A machine-learned model estimated all of the following values to approximate the stated functional; they are not calculations or measurements. Some random noise has been added.

Question: For the nearest-neighbour pair of the Ag-on-Si substitution and the Zn interstitial in SiGe (remark: all defects neutral), what is the binding energy in estimated HSE06? Answer: about 1.9 eV.
For reference, the estimated HSE06 defect-pair binding energy for Pt occupying one Si site and Li at a site normally held by Si in adjacent positions in the silicon lattice (remark: all defects neutral) is 1.3 eV.
If estimated HSE06 is used for the complex formed when interstitial Zn joins the vacancy-dopant cluster Sn2V in Si (remark: all defects neutral), the resulting incremental interstitial binding energy is 3.5 eV.
The estimated HSE06 number for the defect-pair binding energy of the Cr interstitial as a nearest neighbour of substitutional vanadium in germanium (remark: all defects neutral) is 2.22 eV.
The estimated HSE06 number for the incremental binding energy (separate cluster and interstitial minus the combined complex, all neutral) of S at an interstitial site trapped by a dopant-vacancy complex of composition Sn3V in germanium is 2.6 eV.
In estimated HSE06, the total vacancy-dopant binding energy associated with a vacancy with one Bi and one Be on neighbouring lattice sites in Si (Fd-3m) (remark: all defects neutral) is 4.0 eV.
The estimated HSE06 value of the pair binding strength (energy by which the neutral pair lies below its separate neutral constituents) for interstitial Al and one Bi atom in place of a host Ge atom on neighbouring sites in SiGe (F-43m) is 0.3 eV.
For Si (Fd-3m) containing a substitutional Mo atom and substitutional Cd on the Si site as nearest neighbours, the neutral-pair binding energy expected from estimated HSE06 is 0.3 eV.
Result for a vacancy decorated with one Ga and three B on adjacent substitutional sites in germanium, estimated HSE06 level, full dissociation energy (cost of separating the cluster into a vacancy and individual dopants, all neutral): 0.9 eV.
According to estimated HSE06, the interstitial trapping energy (energy before capture minus energy after, neutral charge states throughout) for Hf at an interstitial site held at a complex of one vacancy and four P on adjoining lattice sites in Ge equals 2.9 eV.
System: a complex of Pt at an interstitial site and the Ba-on-Si substitution at nearest-neighbour separation in silicon; functional: estimated HSE06; pair binding energy (neutral charge states, negative if unbound): 2.55 eV.
The estimated HSE06 result for the defect-pair binding energy of SiGe, ordered as zinc blende (the real alloy is random) with the Na interstitial sitting right next to one vanadium atom in an interstitial position (remark: all defects neutral) is 1.2 eV.
With exchange and correlation described by estimated HSE06, the interstitial trapping energy (energy before capture minus energy after, neutral charge states throughout) for a vacancy decorated with one Be on adjacent substitutional sites in Si with one Li atom in an interstitial position attached is 2.1 eV.
